Within ML-r2SCAN, Rb4SrO3 [Pbca] is found to have a hole effective mass of 10.0 m0.